Machine-learning estimates, not calculations

Within surrogate HSE06, the Nb_Hf-Cu_i complex in monoclinic HfO2 (remark: shallow levels aren't counted) is found to have a ε(0/-2) − E_V of 5.13 eV.
Within ML-HSE06, the Sb-on-Si substitution directly beside a single Cl interstitial in 4H-SiC (remark: shallow levels aren't counted) is found to have a ε(+2/0) referenced to the valence band edge of 1.84 eV.